# Approximate values from a learned model for possibly hypothetical materials (not first-principles results)

When Ga3Hf on an a-HfSiO4 substrate is calculated with ML-DFT (r2SCAN) (remark: a learned potential made the glass), the unrelaxed work of separation is 0.59 J/m^2.